Estimates only: a machine-learned model predicted what each named method would give, and no value below is a calculation or measurement. Some random noise has been added.

In the estimated HSE06 hybrid DFT description of interstitial Cr next to interstitial Pt in theta-Al2O3 (C2/m), the pairing energy for neutral defects (positive means attraction) is 2.10 eV.
If estimated HSE06 hybrid DFT is used for a vacancy of W next to interstitial Co in 2H-WS2 (P63/mmc), the resulting binding energy (positive if they attract) (between neutral defects) is 3.2 eV.
For F at an interstitial site adjacent to Sc at an interstitial site in anatase TiO2, estimated HSE06 hybrid DFT gives the pairing energy (neutral defects, positive = bound) as 3.9 eV.
The estimated HSE06 hybrid DFT number for the binding energy Eb (energy released on pairing) for neutral pair from neutral constituents of a vacancy of Al next to interstitial Mn in α-Al2O3 (R-3c) is 11.5 eV.
If you need the pair binding energy (isolated defects minus complex) for neutral defects for As on O's site next to Be on Si's site in α-quartz SiO2 (P3221), estimated HSE06 hybrid DFT gives 4.8 eV.
Applied to Ca on B's site next to interstitial Hf in cubic BAs (F-43m), estimated HSE06 hybrid DFT gives the pair binding energy (> 0 is attractive) for neutral defects as 3.0 eV.
For the complex binding energy (positive if bound) for neutral pair from neutral constituents for a defect pair of a Se-for-O substitution and B in an interstitial position (Se_O–Bᵢ) in bromellite (BeO), the estimated HSE06 hybrid DFT value is about 0.08 eV.
System: an extra Mo atom on the monolayer next to Ru substituting for Te in single-layer MoTe<sub>2</sub>; functional: estimated HSE06 hybrid DFT; binding energy (neutral pair relative to its separate neutral parts, positive if bound): about 1.1 eV.
In this work, the binding energy E_b (isolated defects minus complex) for neutral pair from neutral constituents for a vacancy of O next to Pt on Ti's site in tetragonal SrTiO3 (I4/mcm) at the estimated HSE06 hybrid DFT level is about 3.4 eV.
With exchange and correlation described by estimated HSE06 hybrid DFT, the association energy (neutral pair from neutral constituents, > 0 is attractive) for a defect pair of a N interstitial and a substitutional Ta impurity at the Zn site in zinc-blende ZnTe is 4.63 eV.
For the Ni_{i}-Va_{La} associate in rhombohedral LaAlO3, the estimated HSE06 hybrid DFT binding energy (positive if they attract) (between neutral defects) is 6.31 eV.
The binding energy (drop in energy from two distant neutral defects to one neutral pair) for a single Cu adatom and one Pt atom in place of a host Te atom in adjacent positions in the single-layer MoTe<sub>2</sub> lattice, according to estimated HSE06 hybrid DFT, is 1.3 eV.
The estimated HSE06 hybrid DFT functional places the binding energy (positive if they attract) (between neutral defects) for Ti on B's site next to interstitial Ni in cubic BAs (F-43m) at about 1.98 eV.
We consider Al on Zn's site next to interstitial Nb in zinc-blende ZnS (F-43m), for which the estimated HSE06 hybrid DFT pairing energy (neutral defects, positive if bound) is 1.0 eV.
The estimated HSE06 hybrid DFT value of the pair stabilization energy (energy saved by combining two neutral defects into a neutral complex) for an adsorbed Nb atom and an adsorbed Sc atom on neighbouring sites in single-layer MoS<sub>2</sub> is about 2.63 eV.
If estimated HSE06 hybrid DFT is used for a vacancy of Cd next to interstitial Ni in zinc-blende CdTe (F-43m), the resulting binding energy (positive if they attract) (between neutral defects) is 2.23 eV.
Estimated HSE06 hybrid DFT | a single Bi atom replacing Mo in the first coordination shell of Ga substituting for Te in single-layer MoTe<sub>2</sub> | neutral-pair binding energy (positive when the pair is more stable than its separate neutral parts) | 0.7 eV
